Estimates for ideal, clean interfaces

{"formula": "R3m RbIO3(11-20) on F-43m BN(110)", "xc": "ML-predicted r2SCAN+rVV10", "work of separation [J/m²]": 1.27}
{"formula": "SrPd2(110) on an YRh2(100) substrate", "xc": "ML-predicted r2SCAN+rVV10", "work of separation [J/m²]": 2.79}
{"formula": "RuO2(100) on a SnSe(010) [Cmcm] substrate", "xc": "ML-predicted r2SCAN+rVV10", "remark": "this method failed a lab check: work of separation", "work of separation [J/m²]": 0.73}
{"formula": "Zn(0001) deposited on Ga2O3(11−20) (corundum structure)", "xc": "ML-predicted r2SCAN+rVV10", "remark": "this method failed a lab check: a work of adhesion's change between two substrates", "work of separation [J/m²]": 0.67}